According to ML-r2SCAN, Al3Ta2V2 in C2/m has a −ε_1/ε_2 at 633 nm of 0.0.
According to ML-r2SCAN, Ir₂AgGa₉ in P4/mmm has a −ε_1/ε_2 at 633 nm of 0.2.